Learned estimates of DFT results for possibly hypothetical materials (not calculations).

Within ML-DFT-r2SCAN, ZnBi₂O₆ in No. 136 is found to have an orientation-averaged linear expansion coefficient α(300 K) of 6.7 ppm/K.
Within ML-DFT-HSE06, ZrSr₃As₃ in No. 12 is found to have a predicted VBM–CBM gap of 0.00 eV.
a Ni₂Co₁₄LaB₁₀(210) slab in No. 62 was studied in an ML model of the study of adsorption in HSE06+D4 (starting from r2SCAN's structures), where its H adsorption energy (HSE06+D4) equals -0.99 eV.
Within ML-DFT-HSE06, the (110) surface of MgGeN2 in Pna21 (from the bulk band edges) is found to have a valence band maximum below the vacuum level of 6.16 eV.
Within ML-r2SCAN+rVV10, monolayer GaS on Ir(100) is found to have an unrelaxed work of separation W_sep of 1.44 J m⁻².
Within ML-DFT-HSE06, the (110) surface of KSrMnO4 in P212121 (from the bulk band edges) is found to have a valence band maximum below the vacuum level of 5.83 eV.
Within ML-r2SCAN+rVV10 with HSE06 band edges, ML SnS₂ in contact with TaC(100) (remark: this method failed a lab check) is found to have an Ec − EF at the interface of 0.14 eV.
amorphous Zn₆₄Ge₇Se₂₉ (at.%) was studied in ML-r2SCAN+rVV10 (remark: a learned potential made the glass), where its ρ equals 5.43 g/cm3.
amorphous SiO₂–ZrO₂ (65 mol% SiO₂, 35 mol% ZrO₂) was studied in ML-r2SCAN+rVV10 (remark: a learned potential made the glass), where its ρ equals 3.21 g/cm3.
An isolated Zn impurity in hafnium in No. 223 was studied in ML-DFT-r2SCAN, where its solution enthalpy referenced to the pure solute element equals -0.05 eV.
ZnCsAs in No. 187 was studied in ML-DFT-HSE06, where its predicted VBM–CBM gap equals 0.94 eV.
Ti₃Ca₇Sr₃ in No. 43 was studied in ML-r2SCAN, quasi-harmonic to first order, where its r²SCAN orientation-averaged coefficient of linear thermal expansion at room temperature equals 17.8 ppm/K.
Within ML-DFT-r2SCAN, Si(001) contacted by Fe₅Si₃, with Ir segregation is found to have an interfacial energy per unit area (γ_int) of 1.39 J m⁻².
Rh3InSi4 in Pm was studied in ML-DFT-r2SCAN, where its incompressibility equals 163 GPa.
Within ML-DFT-r2SCAN, Tl in Cu at 450 K is found to have a grain-boundary segregation free energy ΔG_seg of -0.76 eV.
Within ML-r2SCAN+rVV10, CaGe₂As₂ in No. 166 is found to have an ωp of 1.16 eV.